Formula  Space group  System  Method  E_vac − E_VBM [eV]
BiTa7V7ReO40  Cm  (135) slab  ML-DFT-r2SCAN  7.86
BiTeO  C2/m  (113) slab  ML-r2SCAN+rVV10  4.73
GaCs5F8  I-4m2  (001) slab  ML-DFT-r2SCAN  5.64
CaAs2O6  Pnc2  (111) surface  ML-DFT-r2SCAN  7.26